Estimated by a model fitted to DFT

| formula | theory | remark | work of separation [J/m^2] |
|---|---|---|---|
| Pt$_{2}$Si$_{3}$(10$\bar{1}$0) (P6$_{3}$/mmc)/BaWO$_{4}$(001) (I4$_{1}$/a) interface | ML-r2SCAN+rVV10 | this method failed a lab check: work of separation | 0.65 |
| Immm Ti3B4(001) on Pm-3n Nb3Sn(110) | ML-r2SCAN+rVV10 | - | 4.03 |
| Mo(110) bonded to YSi(111) (CrB structure) | ML-r2SCAN+rVV10 | this method has passed no lab check, and failed one on pairs that react | 3.25 |
| Zr$_{5}$Te$_{6}$(10$\bar{1}$1) (P$\bar{3}$m1)/PdCoO$_{2}$(01$\bar{1}$2) (R$\bar{3}$m) interface | ML-r2SCAN+rVV10 | - | 1.53 |
| P63/mmc Mg(10-10) on 6H SiC(0001)B | ML-r2SCAN+rVV10 | this method failed a lab check: work of separation | 3 |
| I41/amd Sn(110) on P-3m1 SrMg2Bi2(0001) | ML-r2SCAN+rVV10 | this method failed a lab check: work of separation | 0.73 |
| Cu(001) on Sr2TiO4(001) (K2NiF4 structure) | ML-r2SCAN+rVV10 | this method failed a lab check: a work of adhesion's change between two substrates | 1.07 |
| Ta$_{2}$Si(101) (I4/mcm)/Pt$_{2}$Si$_{3}$(0001) (P6$_{3}$/mmc) interface | ML-r2SCAN+rVV10 | - | 3.59 |
| TiAl(001) (P4/mmm)/HfZrO$_{4}$(001) (P$\bar{1}$) [baddeleyite (001)] interface | ML-r2SCAN+rVV10 | this method failed a lab check: work of separation | 2.86 |
| Pm-3m CoGa(110) on P4mm PbTiO3(210) | ML-r2SCAN+rVV10 | this method failed a lab check: work of separation | 1.41 |
| Al(111) bonded to Y$_{2}$Si$_{2}$O$_{7}$(110) (thortveitite structure) | ML-r2SCAN+rVV10 | this method failed a lab check: a work of adhesion's change between two substrates | 1 |
| Ta$_{4}$AlC$_{3}$(0001) (P6$_{3}$/mmc)/WO$_{3}$(001) (P4/nmm) interface | ML-r2SCAN+rVV10 | this method failed a lab check: work of separation | 2.32 |
| F-43m ScNiBi(100) on I4/mmm Ca4As2O(001) | ML-r2SCAN+rVV10 | - | 1.63 |
| Pb(111) (Fm$\bar{3}$m)/ZnCl$_{2}$(010) (Pna2$_{1}$) interface | ML-r2SCAN+rVV10 | this method failed a lab check: work of separation | 0.28 |
| Bi$_{2}$Ir$_{2}$O$_{7}$(111) (Fd$\bar{3}$m)/Co$_{2}$B(110) (I4/mcm) interface | ML-r2SCAN+rVV10 | - | 3.22 |
| AlB$_{2}$(0001) (P6/mmm)/CuGaSe$_{2}$(101) (I$\bar{4}$2d) interface | ML-r2SCAN+rVV10 | this method failed a lab check: work of separation | 1.24 |
| Tl(0001) bonded to ReB$_{2}$(11$\bar{2}$0) (rhenium diboride structure) | ML-r2SCAN+rVV10 | this method has passed no lab check, and failed one on pairs that react | 1.99 |
| CuGaSe$_{2}$(101) (I$\bar{4}$2d)/KCuO$_{2}$(110) (Cmcm) interface | ML-r2SCAN+rVV10 | - | 0.35 |
| ZrTe(10$\bar{1}$0) (P$\bar{6}$m2)/TmMg(100) (Pm$\bar{3}$m) interface | ML-r2SCAN+rVV10 | - | 2.17 |
| CaCd$_{2}$Sb$_{2}$(10$\bar{1}$1) (P$\bar{3}$m1)/BaGeF$_{6}$(11$\bar{2}$0) (R$\bar{3}$m) interface | ML-r2SCAN+rVV10 | - | 0.39 |
| YPd$_{3}$(100) (Pm$\bar{3}$m)/Co(100) (Fm$\bar{3}$m) interface | ML-r2SCAN+rVV10 | - | 3.4 |
| Pm-3m ScPd3(110) on I41/amd Sn(100) | ML-r2SCAN+rVV10 | - | 2.76 |
| Pnma BaCeO3(001) on Fm-3m Mg2Si(110) | ML-r2SCAN+rVV10 | - | 1.75 |
| CoGa$_{3}$(001) (P4$_{2}$/mnm)/PbF$_{4}$(001) (I4/mmm) interface | ML-r2SCAN+rVV10 | this method failed a lab check: work of separation | 5.97 |